Surrogate-model predictions for real and hypothetical materials (not simulated directly)

With ML-r2SCAN+rVV10, we obtain for non-crystalline TaAs (atomic ratio Ta:As = 81:19) (remark: a learned potential made the glass) an E_form of -0.11 eV per atom.
With ML-r²SCAN, we obtain for non-crystalline WHfBP (atomic ratio W:Hf:B:P = 51:17:15:17) (remark: a learned potential made the glass) an E_form of -0.13 eV per atom.